Properties predicted by machine learning for materials that may not exist:

We ran ML-r²SCAN with HSE06 band edges on TaAl3 on α-Ga2O3(0001) (remark: this method failed a lab check) and found that its n-type Schottky barrier height is -0.13 eV. We ran ML-r²SCAN with HSE06 band edges on the ZrNi₂Si₂/O-terminated diamond(110) interface (remark: this method failed a lab check) and found that its n-type Schottky barrier height is 3.17 eV. When the YSi/H-terminated diamond(110) interface is calculated with ML-r²SCAN with HSE06 band edges (remark: this method failed a lab check), the n-type Schottky barrier height is 4.01 eV. When ErAu2 on AlAs(001) is calculated with ML-r²SCAN with HSE06 band edges (remark: this method failed a lab check; 4f levels left out), the n-type Schottky barrier height is 0.59 eV. When the RhBi/AlGaN₂(0001̄) interface is calculated with ML-r²SCAN with HSE06 band edges (remark: this method failed a lab check), the n-type Schottky barrier height is 2.94 eV. We ran ML-r²SCAN with HSE06 band edges on Hf2Pd on 4H-SiC(0001) (remark: this method failed a lab check) and found that its n-type Schottky barrier height is 1.09 eV. We ran ML-r²SCAN with HSE06 band edges on the TaNi₂/α-Ga₂O₃(0001) interface (remark: this method failed a lab check) and found that its n-type Schottky barrier height is 0.41 eV. When the PtGe₂/CdS(0001) interface is calculated with ML-r²SCAN with HSE06 band edges (remark: this method failed a lab check), the n-type Schottky barrier height is 0.44 eV. We ran ML-r²SCAN with HSE06 band edges on the CoSi₂/ZnSe(110) interface (remark: this method failed a lab check) and found that its n-type Schottky barrier height is 1.04 eV. When AuCu3 on CdTe(001) is calculated with ML-r²SCAN with HSE06 band edges (remark: this method failed a lab check), the n-type Schottky barrier height is 0.38 eV. We ran ML-r²SCAN with HSE06 band edges on the Ti₂Ga/H-terminated diamond(110) interface (remark: this method failed a lab check) and found that its n-type Schottky barrier height is 4.91 eV. When the AuIn₂/AlN(101̄0) interface is calculated with ML-r²SCAN with HSE06 band edges (remark: this method failed a lab check), the n-type Schottky barrier height is 2.79 eV. When the ZrVSi/AlP(001) interface is calculated with ML-r²SCAN with HSE06 band edges (remark: this method failed a lab check), the n-type Schottky barrier height is 0.50 eV. We ran ML-r²SCAN with HSE06 band edges on the YCu₅/SiGe(100) interface (remark: this method failed a lab check) and found that its n-type Schottky barrier height is 0.38 eV. When the ReSi/BeTe(110) interface is calculated with ML-r²SCAN with HSE06 band edges (remark: this method failed a lab check), the n-type Schottky barrier height is 1.74 eV. We ran ML-r²SCAN with HSE06 band edges on the LaH₂/Ge(111) interface (remark: this method failed a lab check) and found that its n-type Schottky barrier height is 0.40 eV. We ran ML-r²SCAN with HSE06 band edges on ScPd2Ga on 3C-SiC(001) (remark: this method failed a lab check) and found that its n-type Schottky barrier height is 0.53 eV. When CrSi on Ge(110) is calculated with ML-r²SCAN with HSE06 band edges (remark: this method failed a lab check), the n-type Schottky barrier height is 0.53 eV. When Hf2Ga on c-BN(110) is calculated with ML-r²SCAN with HSE06 band edges (remark: this method failed a lab check), the n-type Schottky barrier height is 3.26 eV. When the Mo₂N/GaAs(100) interface is calculated with ML-r²SCAN with HSE06 band edges (remark: this method failed a lab check), the n-type Schottky barrier height is 0.66 eV. We ran ML-r²SCAN with HSE06 band edges on the TiIr/Si(100) interface, with interfacial Sb (remark: this method failed a lab check) and found that its n-type Schottky barrier height is 0.33 eV. When the ZrVSi/Ga₂AsSb(001) interface is calculated with ML-r²SCAN with HSE06 band edges (remark: this method failed a lab check), the n-type Schottky barrier height is 0.08 eV. When RhO2 on Cd2SeTe(001) is calculated with ML-r²SCAN with HSE06 band edges (remark: this method failed a lab check), the n-type Schottky barrier height is 0.56 eV. We ran ML-r²SCAN with HSE06 band edges on the Ta₃Sb/SiGe(110) interface (remark: this method failed a lab check) and found that its n-type Schottky barrier height is 0.61 eV. When the Rh₂Sn/ZnSe(001) interface is calculated with ML-r²SCAN with HSE06 band edges (remark: this method failed a lab check), the n-type Schottky barrier height is 1.25 eV. When the CoGa₃/Si(110) interface is calculated with ML-r²SCAN with HSE06 band edges (remark: this method failed a lab check), the n-type Schottky barrier height is 0.55 eV. We ran ML-r²SCAN with HSE06 band edges on the ScB₂/ZnSe(110) interface (remark: this method failed a lab check) and found that its n-type Schottky barrier height is 0.73 eV. When the ReB₂/Ge(100) interface is calculated with ML-r²SCAN with HSE06 band edges (remark: this method failed a lab check), the n-type Schottky barrier height is 0.56 eV. When Na on BAs(001) is calculated with ML-r²SCAN with HSE06 band edges (remark: this method failed a lab check), the n-type Schottky barrier height is 1.48 eV. When ErPt2 on Ge(110) is calculated with ML-r²SCAN with HSE06 band edges (remark: this method failed a lab check; 4f levels left out), the n-type Schottky barrier height is 0.55 eV. We ran ML-r²SCAN with HSE06 band edges on the Ca₅Ge₃/AlN(0001̄) interface (remark: this method failed a lab check) and found that its n-type Schottky barrier height is 3.02 eV. When the Fe/H-terminated diamond(111) interface is calculated with ML-r²SCAN with HSE06 band edges (remark: this method failed a lab check), the n-type Schottky barrier height is 4.73 eV.